Estimates for ideal, clean interfaces

| Compound | Functional | Remark | Result |
|---|---|---|---|
| film of HoMg(110) [Pm-3m] on titanium disilicide (021) [Cmcm] | ML-r2SCAN+rVV10 | - | work per unit area to separate the interface into two free surfaces 2.69 J m-2 |
| I-4 Zr3Te(100) on Fd-3m ZnAl2O4(100) | ML-r2SCAN+rVV10 | this method failed a lab check: work of separation | work per unit area to separate the interface into two free surfaces 3.16 J m-2 |
| film of titanium ditelluride (0001) [P-3m1] on germanium(110) [Fd-3m] | ML-r2SCAN+rVV10 | this method failed a lab check: work of separation | work per unit area to separate the interface into two free surfaces 0.51 J m-2 |
| Fm-3m Pt(100) on R-3m NaHF2(01-12) | ML-r2SCAN+rVV10 | this method failed a lab check: work of separation | work per unit area to separate the interface into two free surfaces 0.43 J m-2 |
| lanthanum(001) deposited on ruthenium dioxide (110) | ML-r2SCAN+rVV10 | this method has passed no lab check, and failed one on pairs that react | reversible work per unit area to separate the interface into two free surfaces 4.85 J m-2 |
| film of Cs<sub>2</sub>PtC<sub>2</sub>(10-10) [P-3m1] on zinc oxide (11-20) [P6<sub>3</sub>mc] | ML-r2SCAN+rVV10 | - | work per unit area to separate the interface into two free surfaces 0.58 J m-2 |
| film of titanium nitride (100) [Fm-3m] on CdZnTe<sub>2</sub>(100) [P-4m2] [zincblende (110)] | ML-r2SCAN+rVV10 | this method failed a lab check: work of separation | work per unit area to separate the interface into two free surfaces 0.46 J m-2 |
| film of Cu<sub>3</sub>Sn(100) [Pmmn] on gallium(II) sulfide (0001) [P6<sub>3</sub>/mmc] | ML-r2SCAN+rVV10 | this method failed a lab check: work of separation | work per unit area to separate the interface into two free surfaces 0.28 J m-2 |
| I4/mmm In(001) on I4/m Ta4N5(100) | ML-r2SCAN+rVV10 | - | work per unit area to separate the interface into two free surfaces 1.62 J m-2 |
| film of YGe(010) [Cmcm] on niobium(110) [Im-3m] | ML-r2SCAN+rVV10 | - | work per unit area to separate the interface into two free surfaces 3.13 J m-2 |
| Pm-3m VIr3(110) on Pm-3m LaPd3(100) | ML-r2SCAN+rVV10 | - | work per unit area to separate the interface into two free surfaces 4.27 J m-2 |
| film of chromium tetraboride (101) [Pnnm] on Pd<sub>3</sub>Sn(100) [Pm-3m] | ML-r2SCAN+rVV10 | - | work per unit area to separate the interface into two free surfaces 3.56 J m-2 |
| film of Ba<sub>5</sub>Nb<sub>4</sub>O<sub>15</sub>(0001) [P-3m1] on lead fluoride (111) [Fm-3m] | ML-r2SCAN+rVV10 | - | work per unit area to separate the interface into two free surfaces 0.44 J m-2 |
| Pbcn Mo2C(010) on P6/mmm LaZn5(11-21) | ML-r2SCAN+rVV10 | - | work per unit area to separate the interface into two free surfaces 3.43 J m-2 |
| lithium(110) deposited on B-terminated magnesium diboride (10−14) | ML-r2SCAN+rVV10 | this method has passed no lab check, and failed one on pairs that react | reversible work per unit area to separate the interface into two free surfaces 1.96 J m-2 |
| film of niobium nitride (100) [Fm-3m] on nickel(111) [Fm-3m] | ML-r2SCAN+rVV10 | - | work per unit area to separate the interface into two free surfaces 3.05 J m-2 |
| film of Mn<sub>2</sub>Au(001) [I4/mmm] on strontium titanate (110) [Pm-3m] | ML-r2SCAN+rVV10 | this method failed a lab check: work of separation | work per unit area to separate the interface into two free surfaces 1.7 J m-2 |
| P4/mmm FeNi(001) on Pnma Sr3SiO(100) | ML-r2SCAN+rVV10 | this method failed a lab check: work of separation | work per unit area to separate the interface into two free surfaces 1.31 J m-2 |
| film of barium stannate (100) [Pm-3m] on carbon(100) [Fd-3m] | ML-r2SCAN+rVV10 | - | work per unit area to separate the interface into two free surfaces 3.22 J m-2 |
| Pnma PbCl2(001) on P6322 BaAl2O4(0001) | ML-r2SCAN+rVV10 | - | work per unit area to separate the interface into two free surfaces 0.93 J m-2 |
| film of ruthenium aluminide (110) [Pm-3m] on copper(111) [Fm-3m] | ML-r2SCAN+rVV10 | - | work per unit area to separate the interface into two free surfaces 3.68 J m-2 |
| I41/amd YSi2(001) on P63/mmc Tc(10-10) | ML-r2SCAN+rVV10 | - | work per unit area to separate the interface into two free surfaces 4.23 J m-2 |
| Pm-3m MgPd(100) on Cmcm NbB(010) | ML-r2SCAN+rVV10 | - | work per unit area to separate the interface into two free surfaces 4.87 J m-2 |
| Fm-3m Ar(111) on R3m KBrO3(11-20) | ML-r2SCAN+rVV10 | - | work per unit area to separate the interface into two free surfaces 0.11 J m-2 |